amorphous Si58Ti29La13 oxide was studied in ML-r2SCAN+rVV10 (remark: a learned potential made the glass), where its average cation coordination number equals 4.69.

PdCs2Br4 (#123) was studied in ML-r2SCAN+rVV10, where its cohesive energy of the solid equals 3.06 eV per atom.